Estimated by a model fitted to DFT

We ran ML-estimated r2SCAN+rVV10 on Cmcm ZrSi2(001) on Fm-3m TiC(100) and found that its work of separation is 2.6 J/m².

When Fd-3m Si(100) on I-42m Cu2CdSiTe4(001) is calculated with ML-estimated r2SCAN+rVV10, the work of separation is 1.1 J/m².